Estimates from a network trained on simulations for possibly hypothetical materials.

ML-r2SCAN+rVV10 with HSE06 band edges run on Fm-3m LaTe(100) on Pnma Sr3SiO(100) (remark: this method failed a lab check) finished: electron barrier = 0.62 eV
ML-r2SCAN+rVV10 on a learned potential's paths run on NaLiBi2Se4 (space group R3m), Bi migration by the interstitial mechanism, charge: 1, path: the easiest finished: migration barrier = 0.70 eV
ML-r2SCAN+rVV10 run on monoclinic RbTlSiSeS2 (space group C2/m, no. 12) finished: predicted band gap = 2.48 eV
ML-r2SCAN run on Pd2B on a diamond(110) substrate finished: interface energy = 4.25 J/m²
ML-r2SCAN+U run on TiV7P4S4O16 (space group P3) finished: electron effective mass = 6.6 electron masses
ML-PBEsol run on tetragonal Tc5Rb3 (space group I4/mcm, no. 140) finished: bulk modulus = 32.9 GPa
ML-r2SCAN run on orthorhombic BiB3O6 (space group Pca21, no. 29) finished: shear modulus = 110 GPa
ML-r2SCAN+rVV10 run on cubic gallium phosphide (110) deposited on monoclinic SrBiO3(10-1) (remark: this method failed a lab check) finished: work of separation = 1.78 J/m²